Estimated by a model fitted to DFT

| Formula | Symmetry | Case | Method | Result |
|---|---|---|---|---|
| ferroelectric orthorhombic HfO2 | - | tungsten dopant on a hafnium site neighboring a carbon dopant on a hafnium site | estimated DFT-HSE06 | E_bind ((C_Hf–W_Hf)²⁺ formed from C_Hf⁰ + W_Hf²⁺, positive if bound) 1.08 eV |
| ZrO2 | P42/nmc, tetragonal | sulfur hopping between interstitial positions, tetragonal, q = -2 | ML-predicted DFT-r2SCAN | migration barrier 1.26 eV |
| α-Al2O3 | R-3c, rhombohedral | copper interstitial defect neighboring an iron dopant on an aluminum site | ML-DFT-HSE06 | E_bind ((Fe_Al–Cu_i)⁰ formed from Fe_Al⁻ + Cu_i⁺, positive if bound) 1.12 eV |